Machine-learning estimates, not calculations

Task: estimate the estimated HSE06 result for the Cu_i defect with Re on the Hf sublattice as its nearest neighbour in monoclinic HfO2.
Answer: binding energy (positive if they attract) (between neutral defects) 1.18 eV

Q: What does ML-HSE06 give for vanadium at an interstitial site next to beryllium at an interstitial site in quartz-type germania (remark: shallow levels aren't counted)?
A: The transition level (-/+) below E<sub>c</sub> is 0.12 eV.

Q: What does surrogate HSE06 give for a single C atom replacing Al directly beside an extra Cu atom between lattice sites in α-Al2O3 (space group R-3c) (remark: shallow levels aren't counted)?
A: The transition level above valence band (+4/+3) is 0.51 eV.

Task: estimate the surrogate r2SCAN result for the +1 state of Pd interstitial in wurtzite BeO.
Answer: kinetic barrier to long-range diffusion 0.93 eV

Q: What does surrogate HSE06 give for the In_Si-V_Si pair, q = -2 in SiC (space group F-43m) (3C)?
A: The activation energy for migration is 4.07 eV.

Task: estimate the surrogate HSE06 result for the first-neighbour pair formed by K at an interstitial site and P substituting for Si in α-quartz SiO2 (remark: shallow levels aren't counted).
Answer: +2/0 thermodynamic level (from VBM) 4.36 eV

Q: What does ML-HSE06 give for Si_As–V_As pair, q = -2 in GaAs (space group F-43m) (zinc-blende)?
A: The hopping barrier for long-range diffusion is 2.71 eV.

Q: What does ML-estimated HSE06 give for B on the Ge site next to interstitial C in Ge-I?
A: The binding energy (attraction positive) for B_Ge(-1) + C_i(0) → B_Ge–C_i(-1) is 0.95 eV.

Q: What does ML-estimated HSE06 give for the Ga_i-Ga_i complex in β-Ga2O3?
A: The complex binding energy, Ga_i(+1) + Ga_i(+1) → Ga_i–Ga_i(+2) is 0.38 eV.

Q: What does ML-HSE06 give for N on C's site next to Zn on C's site in diamond (C)?
A: The defect-pair binding energy for N_C(+1) + Zn_C(0) → N_C–Zn_C(+1) is 2.66 eV.

Q: What does estimated r2SCAN give for Sn_Zn with a neighbouring V_Zn, q = -2 in ZnTe (space group F-43m) (zinc-blende)?
A: The energy barrier for diffusion (excluding formation) is 1.46 eV.

Q: What does ML-HSE06 give for the 1NN complex of the Cl_i defect with the Ti-on-Mg substitution in rock-salt MgO?
A: The reaction energy gain for Ti_Mg(+2) + Cl_i(+1) → Ti_Mg–Cl_i(+3) is -0.75 eV.

Task: estimate the surrogate HSE06 result for a Li_Hf substitution paired with Mg in place of one Zr atom in Hf0.5Zr0.5O2 in hafnia's polar orthorhombic form, with Hf and Zr in alternate (001) planes.
Answer: association energy for Li_Hf(-1) + Mg_Zr(-2) → Li_Hf–Mg_Zr(-3) 0.35 eV

Q: What does ML-estimated HSE06 give for the Y-on-Zr substitution with one Ag atom in place of a host Zr atom as its nearest neighbour in ZrSiO4 (space group I41/amd) (remark: shallow levels aren't counted)?
A: The ε(-2/-3) − E_V is 2.02 eV.

Task: estimate the surrogate r2SCAN result for the +3 state of Cr in interstitial configuration in litharge-type SnO.
Answer: migration barrier 1.02 eV

Task: estimate the surrogate HSE06 result for interstitial tin diffusion in CaF2 (space group Fm-3m) (fluorite-type, charge +4).
Answer: migration enthalpy 2.79 eV

Task: estimate the surrogate HSE06 result for Hf on Al's site next to P on Al's site in 2H-AlN (remark: shallow levels aren't counted).
Answer: (-2/-3) level measured from the valence band maximum 5.34 eV

Q: What does ML-HSE06 give for vacancy-mediated Sr diffusion in In2O3 (space group Ia-3) (bixbyite, on In's site, paired with a vacancy of In, charge -4)?
A: The activation energy for migration is 2.24 eV.

Q: What does ML-predicted HSE06 give for a vacancy on the In site beside N on the P site in cubic InP (space group F-43m) (remark: shallow levels aren't counted)?
A: The -2/-3 level, VBM-referenced is 0.99 eV.

Task: estimate the estimated r2SCAN result for B_Si + V_Si complex in the -2 charge state in Si (space group Fd-3m) (diamond-cubic).
Answer: activation energy for migration 1.67 eV

Task: estimate the ML-predicted HSE06 result for Se occupying one O site in the first coordination shell of the Al-on-Y substitution in bixbyite Y2O3 (remark: shallow levels aren't counted).
Answer: energy of the -1/-2 transition above the valence band top 5.6 eV

Q: What does ML-predicted HSE06 give for Te migration by the interstitial mechanism in MoS2 (space group P63/mmc) (bulk 2H, charge -2)?
A: The migration enthalpy is 1.29 eV.

Q: What does surrogate HSE06 give for the nearest-neighbour pair of Re at a site normally held by Zr and F at a site normally held by O in m-ZrO2?
A: The binding energy associated with F_O(+1) + Re_Zr(+2) → F_O–Re_Zr(+3) is -0.45 eV.

Q: What does surrogate HSE06 give for the N_B-W_B complex in hexagonal BN (remark: shallow levels aren't counted)?
A: The location of ε(-1/-2) above the valence band edge is 5.41 eV.

Task: estimate the estimated r2SCAN result for vacancy-assisted Y on Cd sites (with V_Cd) with charge -1 in CdTe (zinc-blende).
Answer: diffusion barrier 1.27 eV

Q: What does ML-predicted HSE06 give for As on O's site next to Ta on Ti's site in rutile (TiO2)?
A: The charge-neutral pair binding energy is 1.38 eV.

Q: What does ML-estimated HSE06 give for Si on the Al site paired with an extra, interstitial F atom in zinc-blende AlAs?
A: The binding energy (positive if they attract) (Si_Al(+1) + F_i(-1) → Si_Al–F_i(0)) is 0.53 eV.

Task: estimate the ML-predicted HSE06 result for the Mo_Zn–V_Zn complex in charge state +2 in wurtzite ZnO.
Answer: rate-limiting migration barrier 1.95 eV

Q: What does estimated r2SCAN give for Fe migration by the interstitial mechanism in Si3N4 (space group P63/m) (β-phase, charge +3)?
A: The migration barrier is 0.35 eV.

Task: estimate the ML-HSE06 result for a single K interstitial next to a single N atom replacing Sb in zinc-blende GaSb (space group F-43m).
Answer: energy released by the reaction N_Sb(0) + K_i(+1) + 2 e⁻ → N_Sb–K_i(-1) 0.3 eV

Task: estimate the ML-predicted r2SCAN result for Zn atom at an interstitial site in charge state 0 in SrTiO3 (space group I4/mcm) (tetragonal).
Answer: migration enthalpy 1.1 eV

Task: estimate the ML-predicted r2SCAN result for Ar(i), q = 0 in InGaZnO4 (space group P2/m) (ordered crystalline).
Answer: energy barrier for diffusion (excluding formation) 0.91 eV